According to ML-r2SCAN, Mg3 Ni2 Sc2 (Cmmm, #65) has a bulk modulus of 61 GPa.